# Surrogate-model predictions for known or invented materials (not first-principles results)

| compound | space group | theory | hole effective mass mh* [m0] |
|---|---|---|---|
| orthorhombic KRb₂SrTaPo₅ | P2₁2₁2₁ | ML-r²SCAN+rVV10 | 0.9 |
| trigonal CoMnBrO₆ | P3̄1c | ML-r²SCAN+U | 6 |